- La2Ni3 on top of 4H-SiC (0001): ML-r²SCAN with HSE06 band edges (remark: this method failed a lab check) n-type Schottky barrier 1.20 eV
- silver phosphate (Ag3PO4) in Pmn2_1, No. 31: ML-r²SCAN high-frequency dielectric constant ε_∞ (r2SCAN) 4.21
- Co5Y intermetallic in Cmmm, No. 65: ML-r²SCAN unscreened plasma frequency 4.17 eV
- NiAs2 on top of Si (100), with segregated Sb: ML-r²SCAN with HSE06 band edges (remark: this method failed a lab check) n-type Schottky barrier 0.41 eV
- gadolinium niobium sulfide (Gd3NbS7) in C222_1, No. 20, Gd vacancy (Va_Gd) diffusion, ion charge: 3, path: the easiest: ML-HSE06 on a learned potential's paths activation energy for migration 1.44 eV
- LaPd5 on top of InAs (110): ML-r²SCAN interface energy E_int -0.16 J m⁻²
- La2(CN2)NI(130) in Cmmm, No. 65: ML-r²SCAN surface energy 0.56 J m⁻²
- niobium palladium selenide (Nb2Pd3Se8) in Pbam, No. 55: ML-r²SCAN+rVV10 estimated electronic band gap 0.60 eV
- Ni2GaAl3 in P-4m2: ML-r²SCAN estimated electronic band gap 0.00 eV
- TbWO4Br(100) in P-1, No. 2, from the bulk band edges: ML-r²SCAN (remark: 4f levels left out) IP 7.85 eV
- ScN (100)/hexagonal BN (0001): ML-r²SCAN+rVV10 with HSE06 band edges VBO (film − the substrate) 2.84 eV
- calcium tin chloride (CaSn3Cl8) in R-3m, No. 166, (10-11) slab: ML-r²SCAN+rVV10 surface energy 0.18 J m⁻²
- non-crystalline BiAs (atomic ratio Bi:As = 23:77): ML-r²SCAN+D3 (remark: a learned potential made the glass) E_form -0.13 eV atom⁻¹
- TaAl3 on top of 3C-SiC (110): ML-r²SCAN interface energy E_int 2.51 J m⁻²
- Be3SiPS2Br3 in I2_12_12_1, No. 24: ML-HSE06 estimated electronic band gap 3.83 eV
- SnS in R-3m: ML-r²SCAN+rVV10 (remark: without LO-TO splitting) highest-frequency Γ mode without LO–TO splitting 258 cm-1
- MoN on top of diamond (100): ML-r²SCAN interface energy E_int 0.99 J m⁻²
- La2Zr2O7 (110) contacted by SmRh (100): ML-r²SCAN+rVV10 with HSE06 band edges (remark: this method failed a lab check; 4f levels left out) n-type Schottky barrier 1.69 eV
- LaY9NbIn3Se22 in Cmc2_1, No. 36: ML-HSE06 estimated electronic band gap 1.50 eV
- silver indium gallium selenide (Ag2InGaSe4) in I-4, No. 82: ML-r²SCAN and r²SCAN+rVV10 ε_∞ 8.0
- junction between Al0.625Ga0.375As and Al0.875Ga0.125As on In0.5Ga0.5As(001): ML-HSE06 + spin-orbit coupling (remark: this method failed a lab check) VBO (first layer − the second layer) 0.15 eV
- strontium calcium oxide (Sr4CaO5) in I4/m, No. 87, C-for-O substitution, under the most favorable growth conditions for the defect: ML-r²SCAN with HSE06 band edges (remark: further charges may be stable) E_form (E_F at midgap) 3.12 eV
- ScSiSe3(0001) in P-31m, No. 162: ML-r²SCAN IP 6.40 eV
- Lu3Ca/a-SiO2 gate stack: ML-r²SCAN (remark: a learned potential made the glass; this method failed a lab check) Φ_m,eff 3.05 eV